None of the values below was calculated or measured; each is a machine-learned estimate of what the named method would yield. Some random noise has been added.

ML-DFT-HSE06 | a nearest-neighbor Co(i)–Sb(Ti) pair in anatase titanium(IV) oxide (I41/amd) | binding energy of the complex for neutral pair from neutral constituents (isolated defects minus complex) | about 0.1 eV
Method: ML-DFT-r2SCAN; property: segregation energy per atom (most stable interface position minus a position inside the semiconductor); structure: S occupying one Si site at the plane of contact between ZrVSi (relaxed from COD 9008332) and SiGe(100) (remark: an idealized interface); value: -3.35 eV.
Within the ML-DFT-r2SCAN approximation, the interfacial segregation energy for interstitial vanadium at the Si(111) face beneath a layer of Ta₂AlC (remark: an idealized interface) takes the value about -1.8 eV.
We consider a pair made of Sc replacing Sn and W replacing Sn (Sc_Sn–W_Sn) in cassiterite (SnO2), for which the ML-DFT-HSE06 E_bind (neutral pair from neutral constituents, positive if bound) is 1.4 eV.
The ML-DFT-r2SCAN work of separation for Os(0001) on Ni₂Si(210) (Co2Si structure) with 11.3 atoms/nm² of O between them (remark: not checked against measurements) is 1.0 J/m^2.
We consider Al₃Sc(111) on Zr-terminated ZrB₂(0001) (aluminium diboride structure) with 4.4 O atoms per square nanometre where the two meet (remark: not checked against measurements), for which the ML-DFT-r2SCAN work of adhesion (energy per area to part the interface into relaxed surfaces, leaving the impurity where the energy is lower) is 2.12 J/m^2.
